Compound  Symmetry  Method  Compression modulus [GPa]
Sc₃Hf₂Si₃  No. 193  ML-DFT (r2SCAN)  110